Estimates for ideal, clean interfaces

| formula | method | remark | work of separation [J/m²] |
|---|---|---|---|
| Co2FeSi(111) (Fm-3m) deposited on GaAs(110) (F-43m) | estimated r²SCAN+rVV10 | this method failed a lab check: work of separation | 2.56 |
| CuTe(001) (Pmmn) deposited on Nb4AlC3(0001) (P63/mmc) | estimated r²SCAN+rVV10 | - | 1.95 |
| interface between Hf(0001) and Ti-terminated orthorhombic perovskite-structured CaTiO3(010) | estimated r²SCAN+rVV10 | this method failed a lab check: a work of adhesion's change between two substrates | 2.83 |
| Cu3Au(100) (Pm-3m) deposited on NbTe2(10-1) (C2/m) | estimated r²SCAN+rVV10 | - | 1.3 |